GaN/a-HfO1.22N0.52 interface; ML-r²SCAN with hybrid band edges (remark: a learned potential made the glass; this method failed a lab check); CBO (insulator relative to the semiconductor) 1.09 eV
amorphous Sm0.8Zr0.2O1.6 on monolayer WSe2; ML-r²SCAN with hybrid band edges (remark: a learned potential made the glass; this method failed a lab check; 4f levels left out); CBO (insulator relative to the semiconductor) 2.53 eV